Machine-learning estimates, not calculations

Fm-3m TiN(100) on P4/nmm LaOCl(001) by ML-r2SCAN+rVV10 (remark: this method failed a lab check: work of separation) => interface separation energy 0.6 J/m2